* CdSnAs₂(100) (I4̄2d)/Pr₂O₃(0001) (P3̄m1) stack: ML-r2SCAN+rVV10 (remark: this method failed a lab check) work of separation 0.6 J/m²
* CsRbAuCl (R3m): ML-HSE06+D3 estimated band gap 3.6 eV
* YInO₃/LaAl₀.₇₅Lu₀.₂₅O₃ heterostructure grown on Y₀.₅Bi₀.₅Ga₀.₇₅Lu₀.₂₅O₃(001): an ML model of a dielectric-dependent hybrid + spin-orbit coupling (remark: this method failed a lab check) hole barrier from the first layer into the second 0.0 eV
* CaSnO3/NaTaO3 on KTa0.5Sb0.5O3(001): an ML model of a dielectric-dependent hybrid + spin-orbit coupling (remark: this method failed a lab check) electron barrier from the first layer into the second -0.2 eV